Compound; Space group; Functional; Result
MgFe3Se6; P2_1/m, No. 11; ML-r2SCAN+rVV10; maximum on-site magnetic moment 3.5 Bohr magnetons
Ti8Ga2Sn; P-31m, No. 162; ML-DFT (r2SCAN); Debye-averaged speed of sound 3.4 km/s